Estimates, from a fitted model

# ML-estimated band gap E_g [eV]
Sr2CuSeO6 is 2.6
K0.75Rb0.25IO3 (No. 1) is 4.0
Nd3InCuSe7 (neodymium indium copper selenide) is 1.7
BaCe2CoO5 (barium cerium cobalt oxide) is 2.2
YbAs2BiO8 (No. 141) is 3.5
Ca4TbTa2InO12 is 4.4
Ho4Zr(TeO)4 is 0.9
Na2SiH6O6 is 6.4
K2.75Na0.25LaP2S8 is 3.4
Rb4HgI6 is 3.2
K3CrClO4 is 3.0
CdSi (cadmium silicide) is 0.70
Ce5NiS10Rh is 0.9
NaSb(SO4)2 is 4.6
CuSbPbO2.3Se0.7 is 1.4
Ag3SCl is 1.2
Lu1.95Nd0.05V2O7 (lutetium neodymium vanadium oxide) is 1.4
NaNbBr6 (sodium niobium bromide) is 2.0
Sr3S4I2O16 is 4.2
K0.4Li1.6Sb8Se3 is 0.8
NaTaN2 (sodium tantalum nitride) (No. 122) is 2.2
NaGaSnS4 (sodium gallium tin sulfide) is 2.8
SrGa2SnSe6 (strontium gallium tin selenide) is 2.0
Cs2AgBiBr5.3I0.7 is 2.2
BaAlGaSe0.12S3.88 is 4.1
Ag3Al(AsO4)2 is 2.9
BaPt(ClO3)4 is 3.1
AgLaO2 (silver lanthanum oxide) is 3.6
NaB2.91Al0.09P2S10 is 3.4
SrZrSiO5 is 5.7
YO2S (No. 63) is 3.7
Al0.26Sb0.5Ga0.5As0.74 (No. 9) is 0.74